Machine-learned estimates follow: all values approximate what the named method would give, and none is a calculation or measurement. Some random noise has been added.

The ML-predicted r2SCAN interfacial segregation energy for an interstitial C atom sitting between the LaCu$_2$ (relaxed from COD 1524225) film and the SiGe(001) surface (remark: an idealized interface) is about -2.80 eV.
Q: What is the ML-predicted r2SCAN interfacial segregation energy for a substitutional Sn atom placed at the Ir$_2$Si (Co2Si type)-on-SiGe(001) interface (remark: an idealized interface)? A: -0.20 eV.
For the segregation energy (dopant energy at the best interface site minus that inside the semiconductor) of B at an interstitial site sitting between the a-Al$_{0.8}$Y$_{0.2}$O$_{1.5}$ film and the Ge(001) surface (remark: an idealized interface; a learned potential made the glass), ML-predicted r2SCAN yields -2.2 eV.
Estimated segregation energy (minimum dopant energy over interface sites minus its energy within the semiconductor) for one Se atom in place of a host Ge atom located at the Ge(001)/NbPd$_3$ boundary (remark: an idealized interface) (ML-predicted r2SCAN): -1.8 eV.
For the segregation energy per atom (most stable interface position minus a position inside the semiconductor) for the Ru interstitial at the boundary between Si(001) and a film of NiSb (remark: an idealized interface), the ML-predicted r2SCAN value is -2.9 eV.
The segregation energy (final minus initial energy as the dopant leaves the semiconductor interior for the best interface site) for a single C atom replacing Si at the plane of contact between La and SiGe(001) (remark: an idealized interface), according to ML-predicted r2SCAN, is -1.1 eV.
ML-predicted r2SCAN | interstitial Mn at the junction of V$_3$Pt (relaxed from COD 1538794) and Si(111) (remark: an idealized interface) | segregation energy | -1.74 eV
Density functional theory with ML-predicted r2SCAN puts the dopant segregation energy (positive if the dopant prefers the semiconductor interior to every interface site) for the Hf/Ge(110) interface with interstitial Zr (remark: an idealized interface) at about -3.0 eV.
If ML-predicted r2SCAN is used for the Ag_i defect in the interfacial region of WB/Si(110) (remark: an idealized interface), the resulting segregation energy (minimum dopant energy over interface sites minus its energy within the semiconductor) is -2.1 eV.
Within the ML-predicted r2SCAN approximation, the interface segregation energy (lowest-energy interface site minus semiconductor bulk site) for the PdH/Si(111) interface with the Sc interstitial (remark: an idealized interface) takes the value -3.23 eV.
The entry for one Sn atom in place of a host Si atom in the interfacial region of HfNi$_2$Si$_2$/Si(111) (remark: an idealized interface) records the ML-predicted r2SCAN segregation energy per atom (most stable interface position minus a position inside the semiconductor) as 0.0 eV.
In ML-predicted r2SCAN, the segregation energy per dopant atom associated with the Na_i defect at the interface between Ti$_5$Ge$_3$ (Mn5Si3 type) and SiGe(110) (remark: an idealized interface) is -0.39 eV.
With exchange and correlation described by ML-predicted r2SCAN, the bulk-to-interface transfer energy (dopant energy at the best interface site minus that in the semiconductor) for an interface between VN (rock salt) and Si(001) containing an extra Hf atom between lattice sites (remark: an idealized interface) is -3.4 eV.
